Wherever a method is named below, the value is a machine-learned estimate of what it would give, not a calculation or measurement. Some random noise has been added.

At the estimated HSE06 level, the pairing energy (isolated neutral defects minus neutral pair, positive if bound) for a pair of adjacent defects in GaAs (F-43m) comprising one Se atom in place of a host As atom and the Mn interstitial is 0.2 eV.
Entry for Bi substituting for P in the first coordination shell of the Ta interstitial in InP (remark: all defects neutral): estimated HSE06 pairwise binding energy = 0.3 eV.
The neutral-interstitial binding energy for a vacancy decorated with three Sb on adjacent substitutional sites in Ge with the Na_i defect attached, according to estimated HSE06, is 1.26 eV.
[estimated HSE06] The pairing energy (isolated neutral defects minus neutral pair, positive if bound) for the nearest-neighbour configuration of an extra Ti atom on the monolayer and the Ti adatom in monolayer MoTe2 is 2.6 eV.
Property: relaxed work of separation (cost per unit area of detaching the film, with the impurity on the more favourable face); system: Bi(0001) deposited over Cl at a coverage of 2.14 ML on TiSi2(010) (C49 structure) (remark: not checked against measurements); estimated r2SCAN value: 0.0 J/m2.
In estimated HSE06, the pair binding strength (energy by which the neutral pair lies below its separate neutral constituents) associated with Hf on the La sublattice next to the H-on-O substitution in hexagonal La2O3 is 2.1 eV.
Result for the Al(111)/B-ended ZrB2(0001) (aluminium diboride structure) boundary decorated with Cl at an areal density of 4.9 nm^-2 (remark: not checked against measurements), estimated r2SCAN level, work of separation (relaxed, with the impurity staying on whichever surface gives the lower energy): about 1.29 J/m2.
The relaxed separation work for the Ag(111)-on-MoB(112) (α-MoB structure) interface carrying 1/2 ML of N (remark: not checked against measurements), according to estimated r2SCAN, is 0.5 J/m².
Density functional theory with estimated r2SCAN puts the segregation energy (dopant energy at the best interface site minus that inside the semiconductor) for Tl (hcp) on SiGe(110) with the Cr interstitial at the interface (remark: an idealized interface) at -1.1 eV.
For reference, the estimated r2SCAN interfacial dopant segregation energy for the Zn-on-Si substitution at the plane of contact between Sn (white tin) and Si(111) (remark: an idealized interface) is -1.1 eV.
